- In0.6875Al0.125Ga0.1875P/AlxGa1−xAs (x = 0.625) heterojunction on a (001) InP substrate: ML-HSE06 + spin-orbit coupling (remark: this method failed a lab check) hole barrier from the first layer into the second -0.24 eV
- CdxMg1−xSe (x = 0.5)/In0.1875Al0.75Ga0.0625As0.6875Sb0.3125 heterojunction on a (001) GaSb substrate: ML-HSE06 + spin-orbit coupling (remark: this method failed a lab check) hole barrier from the first layer into the second -1.38 eV
- Al0.4375Ga0.5625As0.4375P0.5625/AlxGa1−xAs (x = 0.3125) heterojunction on a (001) Al0.125Ga0.875As substrate: ML-HSE06 + spin-orbit coupling (remark: this method failed a lab check) hole barrier from the first layer into the second -0.25 eV
- GaSb/InP0.75Sb0.25 on In0.625Ga0.375As(001): ML-HSE06 + spin-orbit coupling (remark: this method failed a lab check) hole barrier from the first layer into the second 0.64 eV
- CdS1−xSex (x = 0.6875)/In0.375Ga0.625As0.8125Sb0.1875 heterojunction on a (110) GaSb substrate: ML-HSE06 + spin-orbit coupling (remark: this method failed a lab check) hole barrier from the first layer into the second -1.23 eV
- In0.9375Al0.0625As0.5625P0.4375/In0.125Ga0.875As0.25P0.75 heterojunction on a (001) GaAs substrate: ML-HSE06 + spin-orbit coupling (remark: this method failed a lab check) hole barrier from the first layer into the second 0.29 eV
- In0.8125Ga0.1875As0.5625P0.4375/InxAl1−xAs (x = 0.375) heterojunction on a (001) GaP substrate: ML-HSE06 + spin-orbit coupling (remark: this method failed a lab check) hole barrier from the first layer into the second 0.21 eV
- Hg0.375Zn0.625S0.625Se0.375/Zn0.25Cd0.1875Mg0.5625S heterojunction on a (110) In0.75Al0.25P0.9375Sb0.0625 substrate: ML-HSE06 + spin-orbit coupling (remark: this method failed a lab check) hole barrier from the first layer into the second 0.90 eV